The numbers that follow are not calculations or measurements: all are machine-learned estimates of what the specified method would give. Some random noise has been added.

Based on surrogate r2SCAN, the work of separation after relaxation for the interface between Ag(111) and ZrO2(-111) (baddeleyite structure) containing 9.8 Cl atoms per square nanometre (remark: not checked against measurements) is estimated at 0.17 J/m².
The relaxed work of adhesion for the Au(111)-on-C40-type TaSi2(10-11) interface carrying C at an areal density of 1.8 nm^-2 (remark: not checked against measurements), according to surrogate r2SCAN, is about 1.8 J/m2.
The value we adopt for the surrogate r2SCAN+rVV10 film-substrate work of separation (including relaxation, with the impurity remaining on the surface where it is more stable) of a layer of Cd(0001) on a substrate of LiNbO3(11-20) (lithium niobate structure) with 1 ML of Al sandwiched between them (remark: this method failed a lab check: a work of adhesion's change between two substrates) is 1.1 J/m².
Estimated separation energy per unit area (after relaxation, impurity kept on the side that minimizes the energy) for Au(111) deposited over 2.6e14 N atoms per square centimetre on Y2SiO5(-111) (X2 oxyorthosilicate structure) (remark: this method failed a lab check: a work of adhesion's change between two substrates) (surrogate r2SCAN+rVV10): 1.0 J/m2.
For an overlayer of Rh(111) on O-ended delafossite-type PtCoO2(0001) with 2.1 atoms of S per square nanometre at the buried interface (remark: this method has passed no lab check, and failed one on pairs that react), surrogate r2SCAN+rVV10 gives the relaxed separation work as about 2.7 J/m2.
What does surrogate r2SCAN give for the relaxed separation work (lower of the values for leaving the impurity on the film or on the substrate) of Ir(111) on corundum-type In2O3(0001) with 10.2 Mg atoms per square nanometre where the two meet (remark: not checked against measurements)? 2.0 J/m².
Note that the surrogate r2SCAN+rVV10 interfacial work of separation for an interface holding Cl at a coverage of 0.92 ML between Au(111) and W2C(111) (ζ-Fe2N structure) (remark: this method has passed no lab check, and failed one on pairs that react) is about 0.7 J/m².
This section concerns Ag(001) bonded to C40-type TaSi2(0001) with Cl impurities at 3.0e14 cm⁻² in between (remark: not checked against measurements), whose relaxed interfacial work of separation in surrogate r2SCAN is about 0.39 J/m².
Property: relaxed film-substrate work of separation; system: the interface between Ru(0001) and La2SiO5(-101) (X1 oxyorthosilicate structure) containing O at a coverage of 1/4 ML (remark: this method failed a lab check: a work of adhesion's change between two substrates); surrogate r2SCAN+rVV10 value: 1.2 J/m2.
Next is the Sn(100)-on-MnP-type PtSi(111) interface carrying 5.3 atoms/nm² of Mg (remark: this method has passed no lab check, and failed one on pairs that react), where surrogate r2SCAN+rVV10 puts the relaxed film-substrate work of separation at about 1.6 J/m2.
The surrogate r2SCAN work of adhesion (energy per area to part the interface into relaxed surfaces, leaving the impurity where the energy is lower) for CuAu(101) bonded to TaB(111) (CrB structure) with 7.4e14 atoms/cm² of Zr in between (remark: not checked against measurements) is about 3.02 J/m2.
The surrogate r2SCAN+rVV10 prediction for the relaxed adhesion energy (work per area to split the interface, minimized over which surface keeps the impurity) of the Mo(110)-on-Sr-ended orthorhombic perovskite-type SrZrO3(101) interface carrying an amount of S equivalent to 1 ML (remark: this method failed a lab check: a work of adhesion's change between two substrates) is 0.7 J/m2.
Question: For the Sn(100)/MoSi-ended A15-type Mo3Si(001) junction incorporating S at 8.4 atoms per nm² (remark: this method has passed no lab check, and failed one on pairs that react), what is the relaxed separation energy per unit area in surrogate r2SCAN+rVV10? Answer: about 0.65 J/m2.
The relaxed separation work for RuAl(110) on In2O3(110) (bixbyite structure) with 12.4 atoms of S per square nanometre between them (remark: this method failed a lab check: a work of adhesion's change between two substrates), according to surrogate r2SCAN+rVV10, is about 0.4 J/m2.
Note on Ru(0001) on β-silicon nitride-type Si3N4(10-10) with C at 12.5 atoms per nm² between them (remark: not checked against measurements): relaxed work of separation with surrogate r2SCAN is about 2.30 J/m².
For the relaxed work of separation (cost per unit area of detaching the film, with the impurity on the more favourable face) of Pd(111)/SnO2(110) (rutile structure) with 0.90 ML of O between film and substrate (remark: not checked against measurements), surrogate r2SCAN yields 0.6 J/m².
For reference, the surrogate r2SCAN+rVV10 work of separation (relaxed separated slabs minus the joined interface, per unit area, with the impurity on its preferred side) for a film of Pd(111) on polar orthorhombic hafnia-type HfO2(210) with N at a dose of 7.9e14 cm^-2 at the interface (remark: this method failed a lab check: a work of adhesion's change between two substrates) is 0.3 J/m².
With surrogate r2SCAN, the impurity-modified work of separation for the Sn(100)/Co2Si-type Ni2Si(210) interface with 9.7 atoms/nm² of S (remark: not checked against measurements) is 0.33 J/m².
